ZnAl2SiP4 in I-42m was studied in ML-r2SCAN + spin-orbit coupling, where its valence-band spin splitting Δv equals 0.00 meV.
YTlGeF6 in C2, monoclinic was studied in ML-r2SCAN + spin-orbit coupling, where its valence-band spin splitting Δv equals 1.43 meV.
CsCeSiSe4 in Cm was studied in ML-r2SCAN + spin-orbit coupling, where its valence-band spin splitting Δv equals 15.46 meV.
MgSO4 in Cmcm was studied in ML-r2SCAN + spin-orbit coupling, where its valence-band spin splitting Δv equals 0.00 meV.
Within ML-r2SCAN + spin-orbit coupling, C6H18N8O6S2 in P-1, triclinic is found to have a valence-band spin splitting Δv of 0.00 meV.
RbAs4AtSO9 in P21/c was studied in ML-r2SCAN + spin-orbit coupling, where its valence-band spin splitting Δv equals 0.00 meV.
Within ML-r2SCAN + spin-orbit coupling, C15H19SiO5 in P-1, triclinic is found to have a valence-band spin splitting Δv of 0.00 meV.
Ac2Sb3As3S12 in P21/m, monoclinic was studied in ML-r2SCAN + spin-orbit coupling, where its valence-band spin splitting Δv equals 0.00 meV.